Machine-learning estimates, not calculations

We ran ML-r2SCAN on As migration by the vacancy mechanism in TiO2 (I41/amd) (anatase, on Ti's site, paired with a vacancy of Ti, charge -3) and found that its migration barrier is 2.48 eV.
We ran surrogate r2SCAN on bromine interstitial migration in gallium phosphide (-1 charge state) and found that its migration barrier is 0.98 eV.
We ran estimated r2SCAN on the sulfur–vacancy pair moving on the selenium sublattice in zinc selenide (-2 charge state) and found that its migration barrier is 2.47 eV.
When He migration by the interstitial mechanism in InP (F-43m) (zinc-blende, charge 0) is calculated with surrogate r2SCAN, the migration barrier is 0.87 eV.